Machine-learning estimates, not calculations

film of Ni2In3(01-11) on Nb3S4(11-20)
functional: surrogate r²SCAN+rVV10
work of separation: 1.09 J m⁻²

film of Rh2P(100) on NdS2(010)
functional: surrogate r²SCAN+rVV10
remark: this method failed a lab check: work of separation
work of separation: 2.42 J m⁻²

film of Rh(100) on TiAl3(001)
functional: surrogate r²SCAN+rVV10
work of separation: 6.43 J m⁻²

film of ferroelectric orthorhombic ZrO2(210) on SrCO3(001)
functional: surrogate r²SCAN+rVV10
work of separation: 1.41 J m⁻²